compound; symmetry; method; remark; highest zone-center phonon [cm-1]
In2FeTiO6; #1; ML-r2SCAN+U; without LO-TO splitting; 660
CsK3In3SbAs16; #12; ML-r2SCAN+rVV10; without LO-TO splitting; 260
Ba2La2O5; Cmcm; ML-DFT-HSE06; without LO-TO splitting; 539
ZnAs2O4; Pm; ML-DFT-r2SCAN; without LO-TO splitting; 825
CdC7H2S6·3H2O; #1; ML-DFT-r2SCAN; without LO-TO splitting; 3389
La3WO6(BO3); #173; ML-DFT-r2SCAN; without LO-TO splitting; 1319
Ti2AlB2; P-6m2; ML-DFT-r2SCAN; without LO-TO splitting; 723
SrYbF5; #15; ML-DFT-r2SCAN; without LO-TO splitting; 477
La2Zr9MoC3N5; P-6; ML-DFT-r2SCAN; without LO-TO splitting; 590
Rb2CaSiO4; #29; ML-r2SCAN+U+rVV10; without LO-TO splitting; 955
Ga3O3(PO4); R3m; ML-r2SCAN+rVV10; without LO-TO splitting; 1117
ordered Mg0.5Hg0.5O; #8; ML-DFT-r2SCAN; without LO-TO splitting; 615
RhSbF6; R-3; ML-DFT-r2SCAN; without LO-TO splitting; 548
Al2CrCu2SiS7; #176; ML-DFT-r2SCAN; without LO-TO splitting; 542
Mo2W4S9O3; #156; ML-r2SCAN+rVV10; without LO-TO splitting; 622
Sc2ZnCrSe2S2; #31; ML-DFT-r2SCAN; without LO-TO splitting; 329
TbNiSb; #216; ML-r2SCAN+rVV10; without LO-TO splitting; 176
Mn8Ir; #139; ML-DFT-r2SCAN; without LO-TO splitting; 259
SrK2S2; #164; ML-DFT-r2SCAN; without LO-TO splitting; 218
Y5In3S; #193; ML-DFT-r2SCAN; without LO-TO splitting; 293
Ni2Au; #13; ML-DFT-r2SCAN; without LO-TO splitting; 251
Mg3(PO4)2; C2/c; ML-DFT-r2SCAN; without LO-TO splitting; 1158
Y2BiSb4Te2Se5; #139; ML-r2SCAN+rVV10; without LO-TO splitting; 212
RbTc4RhF22; #72; ML-DFT-r2SCAN; without LO-TO splitting; 730